These calculated values have been blurred a little, so none is exact

With approximate HSE06, we obtain for the complex formed by a C substitutional on Al and a Ca substitutional on Al in corundum (alumina) a binding energy (positive if they attract) (C_Al(-1) + Ca_Al(-1) → C_Al–Ca_Al(-2)) of 0.57 eV.
Calculations on S on N's site next to Si on Ga's site in wurtzite GaN in P63mc with approximate HSE06 yield a binding energy (positive if they attract) (Fermi level at mid-gap) of -1.18 eV.